Provenance: each value below was estimated by a machine-learned model emulating the named method, and none was calculated or measured. Some random noise has been added.

Based on ML-estimated DFT (r2SCAN), the interface segregation energy (lowest-energy interface site minus semiconductor bulk site) for one gallium atom in place of a host Ge atom sitting between the HfGe (FeB type) film and the Ge (110) surface (remark: an idealized interface) is estimated at about -0.5 eV.
The predicted segregation energy (dopant energy at the best interface site minus that inside the semiconductor) for the As_Si substitutional defect in the interfacial region of a-Hf0.7Ga0.3O1.85/SiGe3 (001) (remark: an idealized interface; a learned potential made the glass), using ML-estimated DFT (r2SCAN), is -0.50 eV.
For a Cr–Sc defect pair (Cr_i–Sc_i) in zinc-blende SiGe (long-range-ordered alloy), the ML-estimated hybrid DFT (HSE06) binding energy (positive if they attract) (between neutral defects) is 1.6 eV.
The ML-estimated DFT (r2SCAN) number for the interfacial segregation energy of carbon at an interstitial site at the boundary between Ge (001) and a film of Mg (hcp) (remark: an idealized interface) is about -2.54 eV.
The E_bind for neutral pair from neutral constituents (positive = bound) for the Mn-Li pair (Mn_i–Li_i) in h-BN (P6_3/mmc), according to ML-estimated hybrid DFT (HSE06), is 1.3 eV.
If ML-estimated r²SCAN+rVV10 is used for Ce (001) bonded to TaSi2 (10-11) with 11.7 atoms/nm² of aluminum in between (remark: this method has passed no lab check, and failed one on pairs that react), the resulting film-substrate work of separation (including relaxation, with the impurity remaining on the surface where it is more stable) is 2.7 J m⁻².
Within ML-estimated DFT (r2SCAN), the interfacial dopant segregation energy for a substitutional tin atom placed at the RhSi-on-SiGe (110) interface (remark: an idealized interface) comes to -0.43 eV.
When the W (110)/V-terminated V3Si (001) interface after the addition of 6.9e14 atoms/cm² of silicon (remark: this method has passed no lab check, and failed one on pairs that react) is treated with ML-estimated r²SCAN+rVV10, the work of separation after relaxation is about 4.3 J m⁻².
The predicted interstitial binding energy (relative to the existing neutral cluster and a distant neutral interstitial, positive if bound) for one sulfur atom in an interstitial position added to the Sn3V complex in Si, using ML-estimated hybrid DFT (HSE06), is about 3.77 eV.
Result for Sb on N's site next to interstitial Li in h-BN (P63/mmc), ML-estimated hybrid DFT (HSE06) level, E_bind for neutral pair from neutral constituents (positive means attraction): 0.4 eV.
The ML-estimated hybrid DFT (HSE06) data give the binding energy (positive if they attract) (between neutral defects) for the tellurium–sodium complex (Te_S–Na_i) in cubic zinc sulphide as 0.3 eV.
Question: For Pb (001) on Ti2N (111) with silicon impurities at 1.0e15 cm⁻² where the two meet (remark: not checked against measurements), what is the relaxed interfacial work of separation in ML-estimated DFT (r2SCAN)? Answer: 0.47 J m⁻².
If ML-estimated r²SCAN+rVV10 is used for the interface between Pb (001) and rock salt-structured TaN (110) containing 10.1 atoms of nitrogen per square nanometre (remark: this method has passed no lab check, and failed one on pairs that react), the resulting relaxed work of adhesion is 0.37 J m⁻².
Note on the interface between K (110) and rock salt-structured TaN (110) containing 1.83 ML of oxygen (remark: this method has passed no lab check, and failed one on pairs that react): interfacial work of separation (both surfaces relaxed, impurity retained by the one that binds it more strongly) with ML-estimated r²SCAN+rVV10 is 1.8 J m⁻².
Here the pair binding energy (positive means attraction) for neutral defects for a carbon interstitial neighboring a scandium interstitial in zinc-blende Si0.5Ge0.5 (ordered alloy structure) is given by ML-estimated hybrid DFT (HSE06) as 1.8 eV.
For the niobium-chlorine pair (Nb(i)–Cl(i)) in gallium monoarsenide, the binding energy Eb for neutral pair from neutral constituents (positive if bound) at the ML-estimated hybrid DFT (HSE06) level of theory is 0.6 eV.
Modelling the Sb (0001)/C54-structured TiSi2 (001) junction incorporating oxygen at 5.1 atoms per nm² (remark: not checked against measurements) with ML-estimated DFT (r2SCAN), one finds that the relaxed separation energy per unit area is 0.23 J m⁻².
The ML-estimated DFT (r2SCAN) value of the interface segregation energy (lowest-energy interface site minus semiconductor bulk site) for the antimony-on-Ge substitution placed at the a-PrYO3-on-Ge (001) interface (remark: an idealized interface; a learned potential made the glass) is -0.8 eV.
